Estimated by a model fitted to DFT

Crystal; Space group; System; Theory; Binding energy E_b (isolated defects minus complex) for Si_Hf⁰ + Kᵢ⁺¹ -> (Si_Hf-Kᵢ)⁺¹ [eV]
monoclinic HfO2; P21/c; Si on Hf's site next to interstitial K; ML-estimated DFT-HSE06; 0.9